Estimated by a model fitted to DFT

surrogate HSE06 predicts that interstitial Co next to interstitial Li in c-Si (remark: shallow levels aren't counted) has a +2/+1 level, VBM-referenced of 0.68 eV. ML-HSE06 gives an extra, interstitial N atom beside Sb on the La site in hexagonal La2O3 (remark: shallow levels aren't counted) a transition level above valence band (+3/+1) of 2.2 eV. ML-predicted HSE06 gives Si at a N site paired with a Sn atom occupying a Si site in β-Si3N4 a pair binding energy at total charge +1 of 0.69 eV. ML-estimated HSE06 gives the C_O-O_Al complex in α-Al2O3 a binding energy with pair and constituents neutral of 4.49 eV. ML-HSE06 gives a complex of silver substituting for carbon and germanium substituting for silicon in 4H-SiC a binding energy (positive if they attract) (between neutral defects) of 0.2 eV. ML-estimated HSE06 predicts that the 1NN complex of a vacancy left by a missing Se atom with Nb occupying one Zn site in zinc-blende ZnSe has an energy lowering upon pairing, Nb_Zn(0) + v_Se(0) → Nb_Zn–v_Se(0) of 0.78 eV. ML-predicted HSE06 gives the N_O-P_Zr pair in monoclinic ZrO2 (P21/c) a neutral complex dissociation energy of 3.8 eV. estimated HSE06 gives Pd(i) carrying total charge 0 in HfO2 (polar orthorhombic) a migration barrier of 1.4 eV.